YZn3N3 (P63/mmc), C on N's site | ML-r2SCAN with HSE06 band edges (remark: further charges may be stable) | (0/+1) CTL below the CBM: 1.68 eV
AsSe2 (No. 5), Sb-for-Se substitution (Sb_Se) | ML-HSE (remark: further charges may be stable) | (0/+1) CTL below the CBM: 1.25 eV
YCuTeS (No. 14), Se-for-S substitution (Se_S) | ML-r2SCAN with HSE06 band edges (remark: further charges may be stable) | (0/+1) CTL below the CBM: 1.28 eV
InLaS2 (No. 166), interstitial In (In_i) | ML-HSE (remark: further charges may be stable) | (0/+1) CTL below the CBM: 0.64 eV
Cd4SeS3 (No. 31), Ho-for-Cd substitution (Ho_Cd) | ML-r2SCAN+rVV10 with HSE06 band edges (remark: further charges may be stable; 4f levels left out) | (0/+1) CTL below the CBM: 0.02 eV
Hf3N4 (I-43d), V on Hf's site | ML-HSE (remark: further charges may be stable) | (0/+1) CTL below the CBM: 1.45 eV
LaVO4 (P21/c), F on O's site | ML-r2SCAN with HSE06 band edges (remark: further charges may be stable) | (0/+1) CTL below the CBM: 1.79 eV
Hg2GeO4 (Fddd), Pd on Ge's site | ML-r2SCAN+rVV10 with HSE06 band edges (remark: further charges may be stable) | (0/+1) CTL below the CBM: 1.22 eV
Na2Se (Fm-3m), Mg on Na's site | ML-HSE (remark: further charges may be stable) | (0/+1) CTL below the CBM: 0.07 eV
MoAuAsS (No. 160), F-for-S substitution (F_S) | ML-DD-RSH-CAM (remark: further charges may be stable) | (0/+1) CTL below the CBM: 0.29 eV
RuGeSe (No. 14), N-for-Se substitution (N_Se) | ML-HSE (remark: further charges may be stable) | (0/+1) CTL below the CBM: 0.56 eV
Na2HgO2 (No. 139), F-for-O substitution (F_O) | ML-HSE (remark: further charges may be stable) | (0/+1) CTL below the CBM: 1.34 eV
KDyO2 (No. 166), Cl-for-O substitution (Cl_O) | ML-HSE (remark: further charges may be stable; 4f levels left out) | (0/+1) CTL below the CBM: 0.10 eV
yttrium scandate (YScO3) (No. 73), Cl-for-O substitution (Cl_O) | ML-HSE (remark: further charges may be stable) | (0/+1) CTL below the CBM: 0.89 eV
zinc selenide (ZnSe) (No. 62), Ni-for-Zn substitution (Ni_Zn) | ML-r2SCAN+rVV10 with HSE06 band edges (remark: further charges may be stable) | (0/+1) CTL below the CBM: 2.17 eV
Ba3SiO (Pnma), K on Ba's site | ML-r2SCAN with HSE06 band edges (remark: further charges may be stable) | (0/+1) CTL below the CBM: 0.65 eV
SnAsSe (No. 52), As vacancy (V_As) | ML-DD-RSH-CAM (remark: further charges may be stable) | (0/+1) CTL below the CBM: 1.07 eV
Ruddlesden-Popper K3Zn2F7, S-for-F substitution (S_F) | ML-HSE (remark: further charges may be stable) | (0/+1) CTL below the CBM: 4.84 eV
La2MgZnTe5 (No. 36), F-for-Te substitution (F_Te) | ML-r2SCAN+rVV10 with HSE06 band edges (remark: further charges may be stable) | (0/+1) CTL below the CBM: 0.01 eV
silver gallium oxide (AgGaO2) (No. 166), Ga-on-Ag antisite defect (Ga_Ag) | ML-HSE (remark: further charges may be stable) | (0/+1) CTL below the CBM: 0.76 eV
Na8N2Se (No. 109), interstitial Na (Na_i) | ML-DD-RSH-CAM (remark: further charges may be stable) | (0/+1) CTL below the CBM: 0.17 eV
aluminum niobate (AlNbO4) (No. 12), interstitial Nb (Nb_i) | ML-r2SCAN with HSE06 band edges (remark: further charges may be stable) | (0/+1) CTL below the CBM: 1.01 eV
LaGaOS (No. 129), S vacancy (V_S) | ML-DD-RSH-CAM (remark: further charges may be stable) | (0/+1) CTL below the CBM: 0.94 eV
chalcopyrite BeGeP2, O-for-P substitution (O_P) | ML-r2SCAN with HSE06 band edges (remark: further charges may be stable) | (0/+1) CTL below the CBM: 1.26 eV
Ga3Al2N5 (No. 5), N-on-Al antisite defect (N_Al) | ML-r2SCAN with HSE06 band edges (remark: further charges may be stable) | (0/+1) CTL below the CBM: 1.73 eV
GaFeO3 (No. 155), Si-for-Fe substitution (Si_Fe) | ML-r2SCAN with HSE06 band edges (remark: further charges may be stable) | (0/+1) CTL below the CBM: 0.59 eV
Al2Mo3O12 (Pba2), F on O's site | ML-r2SCAN with HSE06 band edges (remark: further charges may be stable) | (0/+1) CTL below the CBM: 1.44 eV
CoTi2WN5 (No. 31), interstitial Co (Co_i) | ML-DD-RSH-CAM (remark: further charges may be stable) | (0/+1) CTL below the CBM: 0.28 eV
Hg2CdZnTe4 (I-42m), In on Cd's site | ML-r2SCAN with HSE06 band edges (remark: further charges may be stable) | (0/+1) CTL below the CBM: 0.00 eV
cadmium metavanadate (CdV2O6) (No. 12), Ni-for-vanadium substitution (Ni_V) | ML-r2SCAN with HSE06 band edges (remark: further charges may be stable) | (0/+1) CTL below the CBM: 2.58 eV
Cd3BeTe4 (No. 215), vanadium-for-Be substitution | ML-HSE (remark: further charges may be stable) | (0/+1) CTL below the CBM: 1.39 eV
Ag4HgGe2S7 (Cc), Y on Ag's site | ML-HSE (remark: further charges may be stable) | (0/+1) CTL below the CBM: 0.16 eV